Surrogate-model predictions:

We ran ML-r2SCAN on BaCu9Ru4 (I4/mcm) and found that its bulk resistivity at room temperature is 32 μΩ cm.